The numbers that follow are not calculations or measurements: all are machine-learned estimates of what the specified method would give. Some random noise has been added.

The table lists the surrogate r2SCAN+rVV10 work of separation for Cd(0001) bonded to Mo-terminated cubic perovskite-type SrMoO3(001) with F at 2.1 atoms per nm² in between (remark: this method has passed no lab check, and failed one on pairs that react) as 0.81 J/m2.
Estimated relaxed interfacial work of separation for Ru(0001) bonded to C-terminated ζ-Fe2N-type W2C(110) with 1.3e15 O atoms per square centimetre in between (remark: this method has passed no lab check, and failed one on pairs that react) (surrogate r2SCAN+rVV10): 1.94 J/m2.
[surrogate r2SCAN+rVV10] The work of separation for Pd(001) on fluorite-type PbF2(111) with 11.1 atoms/nm² of F between them (remark: this method failed a lab check: a work of adhesion's change between two substrates) is 0.81 J/m2.
Question: For Pb(111) in contact with CrB-type NbB(010) across an interface containing 1.00 ML of C (remark: this method has passed no lab check, and failed one on pairs that react), what is the relaxed film-substrate work of separation in surrogate r2SCAN+rVV10? Answer: 0.67 J/m2.
Note that the surrogate r2SCAN+rVV10 relaxed work of separation (cost per unit area of detaching the film, with the impurity on the more favourable face) for the NiAl(110)/MnP-type NiSi(111) junction incorporating 7.0 atoms of Cl per square nanometre (remark: this method has passed no lab check, and failed one on pairs that react) is about 0.43 J/m2.
At the surrogate r2SCAN level, the relaxed adhesion energy (work per area to split the interface, minimized over which surface keeps the impurity) for the NiAl(110)/TiO2-terminated cubic perovskite-type SrTiO3(001) junction incorporating 0.62 ML of S (remark: not checked against measurements) is 0.06 J/m2.
For wolframite-type MgWO4(010) coated with Au(111), with an amount of H equivalent to 0.35 ML at the boundary (remark: this method failed a lab check: a work of adhesion's change between two substrates), the relaxed adhesion energy (work per area to split the interface, minimized over which surface keeps the impurity) at the surrogate r2SCAN+rVV10 level of theory is 0.1 J/m2.
